Output of a DFT surrogate (not simulated directly)

At the ML-r²SCAN+rVV10 level, LiNa2P (space group Pmmn) shows a m*_h,∥c of 6.3 m0.

At the ML-r2SCAN level, ZrZnCa2S5 (space group Cmc21, No. 36) shows a m*_h,∥c of 0.66 m0.

At the ML-r2SCAN level, PdNa2O2 (space group I4/mmm, No. 139) shows a m*_h,∥c of 5.0 m0.

At the ML-r²SCAN+rVV10 level, Rb6Be6Te14Pt5 (space group R32) shows a m*_h,∥c of 2.03 m0.

According to ML-r2SCAN, ScTl3Si2O7 (space group Pnma, No. 62) has a m*_h,∥c of 3.4 m0.

At the ML-r2SCAN level, LaSr2SbO6 (space group R-3, No. 148) shows a m*_h,∥c of 3.3 m0.

At the ML-r²SCAN+rVV10 level, SnCa2O4 (space group Cmmm, No. 65) shows a m*_h,∥c of 1.61 m0.

According to ML-r²SCAN+rVV10, Zn3Rb4Cl10 (space group I4/mmm, No. 139) has a m*_h,∥c of 16.9 m0.

According to ML-r2SCAN, Nb2MgS4 (space group Pnnm, No. 58) has a m*_h,∥c of 0.39 m0.

According to ML-r2SCAN, BeTb2BaO5 (space group P21/c, No. 14) has a m*_h,∥c of 2.13 m0.

At the ML-r2SCAN level, alpha-UOF4 shows a m*_h,∥c of 9.6 m0.

At the ML-r²SCAN+rVV10 level, HgCl (space group I4/mmm, No. 139) shows a m*_h,∥c of 1.03 m0.

According to ML-r2SCAN, PaMg2Cs3O6 (space group C2221, No. 20) has a m*_h,∥c of 3.8 m0.

According to ML-r2SCAN, Zn12La4Se9S3 (space group R-3m, No. 166) has a m*_h,∥c of 2.10 m0.

At the ML-r²SCAN+rVV10 level, Mg2LiCsAs2 (space group P4mm, No. 99) shows a m*_h,∥c of 5.3 m0.

At the ML-r2SCAN level, CuSc2HoS3O2 (space group P21/c, No. 14) shows a m*_h,∥c of 1.55 m0.